Estimates, from a fitted model

Columns: ML-estimated volume per atom V₀ [Å³]; ML-estimated formation enthalpy per atom [eV per atom]; ML-estimated Debye temperature θ_D [kelvin]
Na₀.₀₆Li₀.₉₄Ag₄HSe₄O₀.₅ is 19.89 -0.33 160
K4Si3Te9 (P21/c) is 35.7 -0.64 140
H₁₂AgGe₄In is 13.61 0.12 220
Ca₂MnZnSO₃ (No. 129) is 14.46 -2.42 420
Sr₃GaRuO₇ is 13.21 -2.50 430
Eu₆Si₃B₆As₄O₂₇ is 12.18 -2.79 450
LaP₂H₂CS₆ is 20.2 -0.70 240
Pb₃Cr₂O₈ is 15.40 -1.59 220
PC₄ClF₁₀ (No. 14) is 14.43 -1.60 190